Surrogate-model predictions

ZnTe (zinc telluride) in No. 216, Sb interstitial migration, zinc-blende, -1 charge state
functional: ML-DFT-r2SCAN
migration barrier: 0.67 eV

SiC (silicon carbide) in No. 216, As interstitial migration, 3C, +3 charge state
functional: ML-estimated DFT-r2SCAN
migration barrier: 3.45 eV

AlN (aluminum nitride) in No. 186, Ni interstitial migration, wurtzite, +1 charge state
functional: surrogate DFT-HSE06
migration barrier: 1.03 eV

ZnSe in F-43m, Ba migration by the vacancy mechanism, zinc-blende, on Zn's site, paired with a vacancy of Zn, charge -2
functional: surrogate DFT-r2SCAN
migration barrier: 1.9 eV